Properties predicted by machine learning for real and hypothetical materials (not simulated directly):

Within ML-HSE06 + spin-orbit coupling, the Al0.875Ga0.125As0.9375Sb0.0625/Al0.6875Ga0.3125As0.75P0.25 heterojunction, strained to GaAs (001) (remark: this method failed a lab check) is found to have an Ec(Al0.6875Ga0.3125As0.75P0.25) - Ec(Al0.875Ga0.125As0.9375Sb0.0625) of 0.00 eV.